Estimated by a model fitted to DFT

crystal & functional & remark & separation work [J/m²] \\
\hline
Mg$_2$PN$_3$(100) [Cmc2$_1$] with an Al(111) [Fm$\bar{3}$m] overlayer & ML-predicted r2SCAN+rVV10 & this method failed a lab check: work of separation & 1.4 \\